Estimates for ideal, clean interfaces

## Si (111) (Fd-3m)/Al₄CO₄ (110) (Cmc2₁) interface
estimated r2SCAN+rVV10 results
work of separation: 1.26 J/m^2

## TbMg (110) (Pm-3m)/CoSn (20-21) (P6/mmm) interface
estimated r2SCAN+rVV10 results
work of separation: 2.35 J/m^2

## Pd (110) (Fm-3m)/LuIr₂ (100) (Fd-3m) interface
estimated r2SCAN+rVV10 results
work of separation: 4.51 J/m^2

## V₆Si₅ (011) (Ibam)/Sr₃GaN₃ (10-11) (P6₃/m) interface
estimated r2SCAN+rVV10 results
remark: this method failed a lab check: work of separation
work of separation: 2.24 J/m^2

## Co (111) (Fm-3m)/NbSe₂ (0001) (P6₃/mmc) interface
estimated r2SCAN+rVV10 results
work of separation: 1.73 J/m^2

## Ta₂Ni (101) (I4/mcm)/Pd₃S (111) (Cmcm) interface
estimated r2SCAN+rVV10 results
work of separation: 4.73 J/m^2

## VB₂ (10-11) (P6/mmm)/RbHoO₂ (10-11) (R-3m) interface
estimated r2SCAN+rVV10 results
remark: this method failed a lab check: work of separation
work of separation: 0.61 J/m^2

## ZrSi₂ (021) (Cmcm)/Ta (110) (Im-3m) interface
estimated r2SCAN+rVV10 results
work of separation: 3.86 J/m^2